Estimated by a model fitted to DFT

Fe(110) bonded to wurtzite-structured AlN(101̄0) by ML-predicted r²SCAN+rVV10 (remark: this method failed its lab check) -> work of separation (WoS) 2.49 J/m^2
Ni₃Ge(110) deposited on CdBr₂(0001) by ML-predicted r²SCAN+rVV10 (remark: this method failed a lab check: work of separation) -> work of interfacial separation 0.85 J/m^2
CoAl₂O₄(100) deposited on CuScO₂(112̄2) by ML-predicted r²SCAN+rVV10 -> work of interfacial separation 2.77 J/m^2
Zr(101̄1) deposited on Cu₂SnTe₃(121) by ML-predicted r²SCAN+rVV10 -> work of interfacial separation 2.64 J/m^2
Fm-3m Cu(111) on P63/mmc Zn(10-10) by ML-predicted r²SCAN+rVV10 -> work of interfacial separation 2.58 J/m^2
Ibam V6Si5(010) on P21/m Ir4Si5(001) by ML-predicted r²SCAN+rVV10 -> work of interfacial separation 3.56 J/m^2
SrCaSi(100) deposited on SrSi₆N₈(100) by ML-predicted r²SCAN+rVV10 -> work of interfacial separation 2.04 J/m^2
Mo₃Si(100) deposited on ScGe₂(010) by ML-predicted r²SCAN+rVV10 -> work of interfacial separation 3.58 J/m^2
Sr(111) bonded to C49-structured HfSi₂(111) by ML-predicted r²SCAN+rVV10 (remark: this method has passed no lab check, and failed one on pairs that react) -> work of separation (WoS) 1.93 J/m^2
Pt₆Si₅(001) deposited on Li₃PO₄(100) by ML-predicted r²SCAN+rVV10 (remark: this method failed a lab check: work of separation) -> work of interfacial separation 0.57 J/m^2
Pbam Pb3O4(110) on R-3m CuRhO2(10-14) by ML-predicted r²SCAN+rVV10 -> work of interfacial separation 0.47 J/m^2
I-42m Cu2WS4(001) on Pnma GdScO3(100) by ML-predicted r²SCAN+rVV10 -> work of interfacial separation 0.4 J/m^2
TiSi(210) deposited on InNbO₄(010) by ML-predicted r²SCAN+rVV10 (remark: this method failed a lab check: work of separation) -> work of interfacial separation 1.74 J/m^2
ZnV₂O₆(001) deposited on cubic GeTe(100) by ML-predicted r²SCAN+rVV10 -> work of interfacial separation 0.26 J/m^2
Fm-3m TiN(100) on C2/m In2Ge2O7(110) by ML-predicted r²SCAN+rVV10 (remark: this method failed a lab check: work of separation) -> work of interfacial separation 1.82 J/m^2
AgMg(110) bonded to Al₂O₃(0001) (corundum type) by ML-predicted r²SCAN+rVV10 (remark: this method failed a lab check: a work of adhesion's change between two substrates) -> work of separation (WoS) 1.12 J/m^2